## glassy Si₄₈S₃₀Te₂₂
ML-r2SCAN+rVV10 results
remark: a learned potential made the glass
Young modulus: 27.8 GPa